Approximate values from a learned model (not first-principles results).

Compound	Symmetry	Theory	Longitudinal sound velocity v_L [km/s]
V3Mn4Ga	Pmmm, orthorhombic	ML-r2SCAN	5.45
Sr2Ni3Zn4Ga	P-4m2, tetragonal	ML-r2SCAN	4.06
Zr3Sc2Ta3Mo2N11	R-3, rhombohedral	ML-r2SCAN	7.47
La2VIr5B2	P4/mbm, tetragonal	ML-r2SCAN	4.60
Bi3InS6	R3m, rhombohedral	ML-r2SCAN+rVV10	3.12
C22H12NiO8	P-1	ML-r2SCAN+rVV10	4.78
Ca3Ac2LaCu10	P3m1, trigonal	ML-r2SCAN+rVV10	3.54
Lu2OCl4	P42/n, tetragonal	ML-r2SCAN	3.55
FrTlO2	R-3m, rhombohedral	ML-r2SCAN	3.41
Hf3Cu2Zn7	R-3m, rhombohedral	ML-r2SCAN	4.58
SrCr(PO4)2	P-3, trigonal	ML-r2SCAN+U	5.54
Sc6NiZn5	Cmmm, orthorhombic	ML-r2SCAN	5.47